# Surrogate-model predictions (not first-principles results)

We ran ML-r2SCAN+rVV10 on Rb2LiU2Se6 in C2/m and found that its effective mass of a hole (m*_h) is 4.9 m_0.
We ran ML-r2SCAN+U+rVV10 on Rb2NaCrCl6 in Fm-3m and found that its effective mass of a hole (m*_h) is 2.77 m_0.
When Sr4RhTaO8 in Cmmm is calculated with ML-r2SCAN+U, the effective mass of a hole (m*_h) is 2.26 m_0.
We ran ML-DFT-r2SCAN on Sc2Si4O11 in C2 and found that its effective mass of a hole (m*_h) is 5.6 m_0.
We ran ML-DFT-r2SCAN on Pb2AlRuO6 in Fm-3m and found that its effective mass of a hole (m*_h) is 1.39 m_0.
When Pr3Si2O6Cl5 in C2/m is calculated with ML-DFT-r2SCAN, the effective mass of a hole (m*_h) is 5.1 m_0.
When CaGe5Br12 in C2/m is calculated with ML-r2SCAN+rVV10, the effective mass of a hole (m*_h) is 2.26 m_0.
When Fr2Cs4CaBr4Cl7 in P1 is calculated with ML-r2SCAN+rVV10, the effective mass of a hole (m*_h) is 8.6 m_0.
We ran ML-DFT-r2SCAN on Na2Ca3Ta2O9 in R32 and found that its effective mass of a hole (m*_h) is 5.3 m_0.
We ran ML-DFT-r2SCAN on NaSb in P212121 and found that its effective mass of a hole (m*_h) is 0.68 m_0.
When NiTi2O2(PO4)2 in P21/c is calculated with ML-r2SCAN+U, the effective mass of a hole (m*_h) is 6.7 m_0.
We ran ML-DFT-r2SCAN on BiLiO2 in C2/m and found that its effective mass of a hole (m*_h) is 1.40 m_0.